Calculated results with some random noise added

- polar orthorhombic HfO2, N on O's site next to Ta on Hf's site: approximate HSE06 (remark: the host may rearrange around N_O–Ta_Hf(+6); N_O–Ta_Hf(+6) may not be converged) transition level for +6/+4 relative to the VBM 0.95 eV